Learned estimates of DFT results for known or invented materials (not simulated directly):

- YOF(0001)/CuGaSe$_{2}$(101) interface: ML-r²SCAN+rVV10 (remark: this method failed a lab check) work of separation 0.27 J/m²
- orthorhombic NbMo$_{14}$Al in Cmmm: ML-r²SCAN estimated band gap 0.00 eV
- cubic Ge$_{3}$P$_{4}$ in Fd$\bar{3}$m: ML-r²SCAN static dielectric constant 16.6
- triclinic CsRb$_{2}$CaMgZn$_{2}$F$_{11}$ in P$\bar{1}$: ML-HSE estimated band gap 7.26 eV
- triclinic AgC$_{2}$N$_{2}$H$_{4}$S in P$\bar{1}$, neutral missing N atom (v$_{\mathrm{N}}$), N-rich conditions: ML-r²SCAN formation energy 2.10 eV
- tetragonal LaZnAsO in P4/nmm, As antisite on the O site (As$_{\mathrm{O}}$): ML-DD-RSH-CAM (remark: further charges may be stable) transition level above valence band (0/-1) 1.17 eV
- triclinic Rb$_{2}$MgTiMnCdCl$_{12}$ in P$\bar{1}$: ML-r²SCAN+U+rVV10 mean electron effective mass 13.1 electron masses
- amorphous As34Sb22Ga14Se30: ML-r²SCAN (remark: a learned potential made the glass) static dielectric constant 23.0
- amorphous Ge$_{5}$As$_{7}$Se$_{88}$ (at.%): an ML model of a learned potential density 4.07 g/cm³
- KAg2SbS4 in I222, Ag vacancy, in the growth that favours it most: ML-r²SCAN with HSE06 band edges (remark: further charges may be stable) formation energy with Fermi level in mid gap -0.32 eV
- Ba0.5Pb0.5ZrO3/Sr0.5Pb0.5HfO3 on PbZrO3(001): an ML model of a dielectric-dependent hybrid + SOC (remark: this method failed a lab check) hole barrier from the first layer into the second -0.20 eV
- monolayer SnS/As(01$\bar{1}$2): ML-r²SCAN+rVV10 with HSE06 band edges (remark: this method failed a lab check) electron barrier 1.25 eV